Approximate values: calculated results with some random noise added.

Going by approximate HSE06, the binding energy (positive if they attract) (between neutral defects) for calcium on the aluminum site neighboring germanium on the aluminum site (Ca_Al–Ge_Al) in wurtzite aluminum nitride (P6_3mc, no. 186) should be about 4.91 eV.
Evaluating the binding energy (positive if they attract) (between neutral defects) for an oxygen-site vacancy neighboring an oxygen-site vacancy (V_O–V_O) in rutile germanium dioxide (P4_2/mnm, no. 136) with approximate HSE06 gives about 1.36 eV.
The value we adopt for the approximate HSE06 binding energy (positive if they attract) (between neutral defects) of tin on the indium site neighboring the fluorine interstitial (Sn_In–F_i) in bixbyite indium oxide (remark: F_i can rearrange into a lower defect) is 2.37 eV.
In the case of beryllium on the gallium site neighboring titanium on the gallium site (Be_Ga–Ti_Ga) in monoclinic gallium oxide, the binding energy (positive if they attract) (between neutral defects) from approximate HSE06 is 3.03 eV.
In this work, the binding energy (positive if they attract) (between neutral defects) for a vacancy of O next to a vacancy of Sn in alpha-SnO (P4/nmm) at the approximate HSE06 level is 2.0 eV.
For reference, the approximate HSE06 binding energy (positive if they attract) (between neutral defects) for N on O's site next to interstitial H in β-Ga2O3 (C2/m) is about 3.62 eV.
Turning to lanthanum on the hafnium site neighboring tin on the hafnium site (La_Hf–Sn_Hf) in monoclinic hafnium oxide, the approximate HSE06 binding energy (positive if they attract) (between neutral defects) amounts to about 0.5 eV.
[approximate HSE06] The binding energy (positive if they attract) (between neutral defects) for nitrogen on the arsenic site neighboring the hydrogen interstitial (N_As–H_i) in zinc-blende gallium arsenide is about 1.11 eV.
Question: For tin on the indium site neighboring zinc on the indium site (Sn_In–Zn_In) in zinc-blende indium phosphide, what is the binding energy (positive if they attract) (between neutral defects) in approximate HSE06? Answer: about 2.2 eV.
If you need the binding energy (positive if they attract) (between neutral defects) for Ag on Zn's site next to F on O's site in wurtzite ZnO (P63mc), approximate HSE06 gives 2.74 eV.
With approximate HSE06, the binding energy (positive if they attract) (between neutral defects) for C on Al's site next to Hf on Al's site in α-Al2O3 (R-3c) (remark: C_Al–Hf_Al(0) has rearranged away from the named sites) is 3.8 eV.
With approximate HSE06, the binding energy (positive if they attract) (between neutral defects) for Mg on Ga's site next to Si on Ga's site in wurtzite GaN (P63mc) is about 4.12 eV.
With the approximate HSE06 functional, the binding energy (positive if they attract) (between neutral defects) for nitrogen on the arsenic site neighboring tin on the gallium site (N_As–Sn_Ga) in cubic gallium arsenide works out to 0.4 eV.
The approximate HSE06 value of the binding energy (positive if they attract) (between neutral defects) for aluminum on the silicon site neighboring aluminum on the silicon site (Al_Si–Al_Si) in sinoite (disilicon dinitride oxide) is about 0.28 eV.
The binding energy (positive if they attract) (between neutral defects) for Sr on Hf's site next to Ti on Hf's site in monoclinic HfO2 (P21/c) (remark: the host may rearrange around Sr_Hf–Ti_Hf(0); the host may rearrange around Sr_Hf(0)), according to approximate HSE06, is 1.0 eV.
For sulfur on a lattice site neighboring the hydrogen interstitial (S_C–H_i) in cubic diamond (carbon), we find the approximate HSE06 binding energy (positive if they attract) (between neutral defects) to be 2.58 eV.
When an oxygen-site vacancy neighboring the hydrogen interstitial (V_O–H_i) in sinoite (disilicon dinitride oxide) (remark: the atom fills the vacancy) is treated with approximate HSE06, the binding energy (positive if they attract) (between neutral defects) is 1.21 eV.
